Q: What does ML-r2SCAN meta-GGA give for orthorhombic La$_8$MnSn$_2$Ir intermetallic (space group Aea2, #41)?
A: The plasma frequency is 1.6 eV.

Q: What does ML-r²SCAN+rVV10 give for orthorhombic As1 Rb1 S6 (space group Pmn2$_1$, #31) (at 300 K)?
A: The isotopically pure lattice thermal conductivity is 0.4 W/(m K).

Q: What does ML-r²SCAN+rVV10 give for HgZnBeTe3 (space group C2221) (remark: without LO-TO splitting)?
A: The highest zone-center phonon frequency is 449 cm⁻¹.

Task: estimate the ML-r²SCAN+rVV10 with HSE06 band edges result for P63/mmc Sm(0001) on P63/mmc WSe2(0001) (remark: this method failed a lab check; 4f levels left out).
Answer: electron barrier 0.5 eV

Task: estimate the ML-r2SCAN meta-GGA result for tetragonal Au3 Ge4 La2 Si1 (space group P$\bar{4}$m2, #115).
Answer: predicted band gap 0.0 eV

Task: estimate the ML-r2SCAN meta-GGA result for a neutral Ti vacancy (V$_\text{Ti}$) in rhombohedral Ti$_3$Ir$_3$Al$_2$ intermetallic (space group R3m, #160) (Ti-rich).
Answer: formation energy 1.2 eV

Q: What does ML-HSE06 hybrid DFT give for Y on Mg's site in Mg2Al2O5 (space group Pbam) (remark: further charges may be stable)?
A: The transition level above valence band (+1/0) is 6.1 eV.

Task: estimate the ML-HSE06 hybrid DFT result for a native Se interstitial (Se$_\text{i}$) in orthorhombic K1 O4 Se1 Tl1 (space group Cmcm, #63) (remark: further charges may be stable).
Answer: transition level above valence band (0/-1) 3.1 eV

Q: What does an ML model of the study of adsorption in HSE06+D4 (starting from r²SCAN's structures) give for the (110) surface of V2Pd3 (space group Immm)?
A: The adsorption energy of CO by HSE06+D4 is -2.1 eV.

Q: What does ML-r²SCAN+rVV10 give for K2BaHfO4 (space group P2/c)?
A: The bulk modulus is 79 GPa.

Q: What does ML-r2SCAN meta-GGA give for rhombohedral zinc indium hafnium nitride ZnInHfN$_3$ (space group R3m, #160)?
A: The electronic permittivity by r2SCAN is 7.7.

Task: estimate the ML-r2SCAN meta-GGA result for a film of Ni$_3$B on diamond(001).
Answer: interface energy 3.8 J/m²

Task: estimate the ML-HSE06 hybrid DFT result for Ag on Sr's site in SrCa(CO3)2 (space group Pmc21) (remark: further charges may be stable).
Answer: transition level above valence band (0/-1) 1.6 eV

Task: estimate the ML-r²SCAN with HSE06 band edges result for a film of CuAl$_2$ on ZnO(10$\bar{1}$0) (remark: this method failed a lab check).
Answer: electron barrier -0.4 eV

Q: What does ML-r2SCAN meta-GGA give for rhombohedral I6 K2 O18 Ti1 (space group R$\bar{3}$, #148)?
A: The bulk modulus is 29 GPa.

Task: estimate the ML-r2SCAN meta-GGA result for a neutral O vacancy (V$_\text{O}$) in tetragonal O4 Si1 Ti1 (space group I4$_1$/a, #88) (O-rich).
Answer: formation energy 5.3 eV